{"compound": "RuAlSb₄", "space_group": "I4/mcm, no. 140", "method": "ML-DFT (r2SCAN)", "percentage of solar radiation absorbed by an opaque slab [%]": 47.6}
{"compound": "Zr₂Mn₃In₄", "space_group": "Cmce, no. 64", "method": "ML-DFT (r2SCAN)", "percentage of solar radiation absorbed by an opaque slab [%]": 43.1}
{"compound": "PrNiYb4", "space_group": "Cmcm", "method": "ML-DFT (r2SCAN)", "percentage of solar radiation absorbed by an opaque slab [%]": 38.6}
{"compound": "Rh3Al5", "space_group": "I4/mmm", "method": "ML-DFT (r2SCAN)", "percentage of solar radiation absorbed by an opaque slab [%]": 50.3}
{"compound": "Ni2Cu3Ga2", "space_group": "C2/m", "method": "ML-DFT (r2SCAN)", "percentage of solar radiation absorbed by an opaque slab [%]": 33.7}
{"compound": "Hf₂Ni₃AuY₂", "space_group": "P3m1, no. 156", "method": "ML-DFT (r2SCAN)", "percentage of solar radiation absorbed by an opaque slab [%]": 43.9}
{"compound": "Ca7As3Co2", "space_group": "Cmmm", "method": "ML-r2SCAN+rVV10", "percentage of solar radiation absorbed by an opaque slab [%]": 64.0}
{"compound": "Ti₃Zn₄Au₂", "space_group": "C2/m, no. 12", "method": "ML-DFT (r2SCAN)", "percentage of solar radiation absorbed by an opaque slab [%]": 43.8}